- CsLaMnCl6 (P312), for T = 300 K: ML-r2SCAN+U+rVV10 isotopically pure lattice thermal conductivity 0.65 W/(m K)
- cristobalite-type PON (I212121), temperature: 300: ML-DFT (r2SCAN) mean lattice thermal conductivity with one isotope of each element at 300 K by the Boltzmann equation in r2SCAN 58 W/(m K)
- Li2MnSnO4 (Pmn21), for T = 300 K: ML-r2SCAN+U isotopically pure lattice thermal conductivity 11.7 W/(m K)
- Nd3NS3 (Pnma), at 300 K: ML-DFT (r2SCAN) isotopically pure lattice thermal conductivity 2.12 W/(m K)
- NaBiSiS4 (P4/nnc): ML-r2SCAN+rVV10 mean lattice thermal conductivity with one isotope of each element at 300 K by the Boltzmann equation in r2SCAN 1.05 W/(m K)
- Sr8Cr7WO32 (P1): ML-DFT (r2SCAN) mean lattice thermal conductivity with one isotope of each element at 300 K by the Boltzmann equation in r2SCAN 1.18 W/(m K)
- MgBe2Te3 (Cc), at 300 K: ML-r2SCAN+rVV10 isotopically pure lattice thermal conductivity 18.1 W/(m K)
- InZrSbO6 (Cm), for T = 300 K: ML-DFT (r2SCAN) isotopically pure lattice thermal conductivity 10.1 W/(m K)
- CsGa5O8 (C2/m), for T = 300 K: ML-DFT (r2SCAN) isotopically pure lattice thermal conductivity 5.6 W/(m K)
- TaO2F2 (P-1), at 300 K: ML-r2SCAN+rVV10 isotopically pure lattice thermal conductivity 5.9 W/(m K)
- Zn2FeSe3 (Cc), for T = 300 K: ML-r2SCAN+U isotopically pure lattice thermal conductivity 12.9 W/(m K)
- Ba5SrTe2O12 (I41/a), temperature: 300: ML-r2SCAN+rVV10 mean lattice thermal conductivity with one isotope of each element at 300 K by the Boltzmann equation in r2SCAN 0.87 W/(m K)
- Hg2ZnS3 (P1), temperature: 300: ML-DFT (r2SCAN) mean lattice thermal conductivity with one isotope of each element at 300 K by the Boltzmann equation in r2SCAN 0.66 W/(m K)
- B2H5C6IO4 (P-1), for T = 300 K: ML-DFT (r2SCAN) isotopically pure lattice thermal conductivity 1.70 W/(m K)
- KYbO2 (R-3m), for T = 300 K: ML-DFT (r2SCAN) isotopically pure lattice thermal conductivity 10.8 W/(m K)
- NaGe3SbTe5 (R3m): ML-DFT (r2SCAN) mean lattice thermal conductivity with one isotope of each element at 300 K by the Boltzmann equation in r2SCAN 0.84 W/(m K)
- Na2Be2P3O9N (P213), for T = 300 K: ML-DFT (r2SCAN) isotopically pure lattice thermal conductivity 1.94 W/(m K)
- Cs2Cr3Se4 (Cm): ML-r2SCAN+rVV10 mean lattice thermal conductivity with one isotope of each element at 300 K by the Boltzmann equation in r2SCAN 0.99 W/(m K)
- PtSnO4 (C222), for T = 300 K: ML-DFT (r2SCAN) isotopically pure lattice thermal conductivity 33 W/(m K)
- SnTi3O8 (Cmmm), temperature: 300: ML-DFT (r2SCAN) mean lattice thermal conductivity with one isotope of each element at 300 K by the Boltzmann equation in r2SCAN 7.6 W/(m K)
- Ba6La2Ga6Cu3Hg3F48 (P-421m), for T = 300 K: ML-DFT (r2SCAN) isotopically pure lattice thermal conductivity 0.83 W/(m K)
- NaLiBe2As2 (P4/nmm), for T = 300 K: ML-DFT (r2SCAN) isotopically pure lattice thermal conductivity 6.1 W/(m K)
- Ca2AsO3N (R3), temperature: 300: ML-DFT (r2SCAN) mean lattice thermal conductivity with one isotope of each element at 300 K by the Boltzmann equation in r2SCAN 2.56 W/(m K)
- Zn8AgOs4Rh3O24 (Pbcn), for T = 300 K: ML-DFT (r2SCAN) isotopically pure lattice thermal conductivity 3.04 W/(m K)
- CaInMo3PtF18 (P-1), at 300 K: ML-DFT (r2SCAN) isotopically pure lattice thermal conductivity 1.45 W/(m K)
- Ag2CdSnSeS3 (P1), for T = 300 K: ML-DFT (r2SCAN) isotopically pure lattice thermal conductivity 0.52 W/(m K)
- LiLaP2S6 (P63/mmc), for T = 300 K: ML-r2SCAN+rVV10 isotopically pure lattice thermal conductivity 1.54 W/(m K)
- Li9NS3 (Pm-3m), at 300 K: ML-DFT (r2SCAN) isotopically pure lattice thermal conductivity 3.8 W/(m K)
- H34C27N4O5 (P-1): ML-DFT (r2SCAN) mean lattice thermal conductivity with one isotope of each element at 300 K by the Boltzmann equation in r2SCAN 1.42 W/(m K)
- Bi2Sb2S3Se3 (R3m): ML-r2SCAN+rVV10 mean lattice thermal conductivity with one isotope of each element at 300 K by the Boltzmann equation in r2SCAN 1.58 W/(m K)
- Na2ThCd3I10Cl2 (C2/c), for T = 300 K: ML-r2SCAN+rVV10 isotopically pure lattice thermal conductivity 0.286 W/(m K)
- Ca6PtO8 (Fm-3m), for T = 300 K: ML-DFT (r2SCAN) isotopically pure lattice thermal conductivity 10.7 W/(m K)